{"formula": "IrBrF2", "sg": "C2/m", "xc": "ML-r²SCAN+SOC", "conduction-band spin-splitting coefficient α [eV Å]": 0.0000}
{"formula": "C12H7Cl3Se", "sg": "P-1, #2", "xc": "ML-r²SCAN+SOC", "conduction-band spin-splitting coefficient α [eV Å]": 0.0000}
{"formula": "Na6YSc3I6Br12", "sg": "P2/m", "xc": "ML-r²SCAN+SOC", "conduction-band spin-splitting coefficient α [eV Å]": 0.0000}
{"formula": "Na3Sr3Tl3Br8Cl4", "sg": "C2, #5", "xc": "ML-r²SCAN+SOC", "conduction-band spin-splitting coefficient α [eV Å]": 0.2865}
{"formula": "K2SeBr6", "sg": "P4/mnc, #128", "xc": "ML-r²SCAN+SOC", "conduction-band spin-splitting coefficient α [eV Å]": 0.0000}
{"formula": "CsLi3S2", "sg": "C2/m, #12", "xc": "ML-r²SCAN+SOC", "conduction-band spin-splitting coefficient α [eV Å]": 0.0000}
{"formula": "TeSeF2", "sg": "Pnna, #52", "xc": "ML-r²SCAN+SOC", "conduction-band spin-splitting coefficient α [eV Å]": 0.0000}
{"formula": "Rb3Sc(BO3)2", "sg": "P-3m1, #164", "xc": "ML-r²SCAN+SOC", "conduction-band spin-splitting coefficient α [eV Å]": 0.0000}
{"formula": "RbVF6", "sg": "P-31c, #163", "xc": "ML-r²SCAN+SOC", "conduction-band spin-splitting coefficient α [eV Å]": 0.0000}
{"formula": "KZnF3", "sg": "P2_1, #4", "xc": "ML-r²SCAN+SOC", "conduction-band spin-splitting coefficient α [eV Å]": 0.0536}
{"formula": "C11H9Cl2N3O", "sg": "P-1, #2", "xc": "ML-r²SCAN+SOC", "conduction-band spin-splitting coefficient α [eV Å]": 0.0000}
{"formula": "Na6(SO4)2BrF", "sg": "Fm-3m, #225", "xc": "ML-r²SCAN+SOC", "conduction-band spin-splitting coefficient α [eV Å]": 0.0000}
{"formula": "Sr2(TiN2)Br2", "sg": "C2/m", "xc": "ML-r²SCAN+SOC", "conduction-band spin-splitting coefficient α [eV Å]": 0.0000}
{"formula": "BeCdGe2As4", "sg": "I-4, #82", "xc": "ML-r²SCAN+SOC", "conduction-band spin-splitting coefficient α [eV Å]": 0.1213}
{"formula": "C18H28Cl2O2", "sg": "P-1, #2", "xc": "ML-r²SCAN+SOC", "conduction-band spin-splitting coefficient α [eV Å]": 0.0000}
{"formula": "C3H4B6Ti", "sg": "P2_1/c, #14", "xc": "ML-r²SCAN+SOC", "conduction-band spin-splitting coefficient α [eV Å]": 0.0000}
{"formula": "Fr2TlYI6", "sg": "P21", "xc": "ML-r²SCAN+SOC", "conduction-band spin-splitting coefficient α [eV Å]": 0.1997}
{"formula": "FrHgF3", "sg": "I4/mmm, #139", "xc": "ML-r²SCAN+SOC", "conduction-band spin-splitting coefficient α [eV Å]": 0.0000}
{"formula": "RbKAuBi", "sg": "Pnma, #62", "xc": "ML-r²SCAN+SOC", "conduction-band spin-splitting coefficient α [eV Å]": 0.0000}
{"formula": "Li2TaNbO4", "sg": "Pm, #6", "xc": "ML-r²SCAN+SOC", "conduction-band spin-splitting coefficient α [eV Å]": 0.1377}
{"formula": "SrMgCl3", "sg": "P21/c", "xc": "ML-r²SCAN+SOC", "conduction-band spin-splitting coefficient α [eV Å]": 0.0000}
{"formula": "Ba4SbNTe", "sg": "Cmcm", "xc": "ML-r²SCAN+SOC", "conduction-band spin-splitting coefficient α [eV Å]": 0.0000}
{"formula": "Tl8SiB2As2O12", "sg": "R3, #146", "xc": "ML-r²SCAN+SOC", "conduction-band spin-splitting coefficient α [eV Å]": 0.2110}
{"formula": "YHf2F11", "sg": "Ibam, #72", "xc": "ML-r²SCAN+SOC", "conduction-band spin-splitting coefficient α [eV Å]": 0.0000}